# Learned estimates of DFT results for possibly hypothetical materials

At the ML-DFT (r2SCAN) level, Cu₄LaZn₄ in I4/m shows a √⟨v_F²⟩ of 5.9 ×10⁵ m/s. At the ML-DFT (r2SCAN) level, BaNi₄Ru₅ in P4/mmm shows a √⟨v_F²⟩ of 3.2 ×10⁵ m/s. According to ML-DFT (r2SCAN), AuBa₂PRh₆ in C2/m has a √⟨v_F²⟩ of 2.5 ×10⁵ m/s. At the ML-DFT (r2SCAN) level, Sr2In7Al in P-4m2 shows a √⟨v_F²⟩ of 9 ×10⁵ m/s. At the ML-DFT (r2SCAN) level, Ni₁₃Sc₆Sn₄ in Im3̄m shows a √⟨v_F²⟩ of 2.0 ×10⁵ m/s. At the ML-DFT (r2SCAN) level, Y2RuAuAs4 in P2/c shows a √⟨v_F²⟩ of 4.7 ×10⁵ m/s. According to ML-DFT (r2SCAN), S₅SnTi₄ in C2/m has a √⟨v_F²⟩ of 3.3 ×10⁵ m/s. At the ML-DFT (r2SCAN) level, YPd2Ge in Pnma shows a √⟨v_F²⟩ of 3.4 ×10⁵ m/s.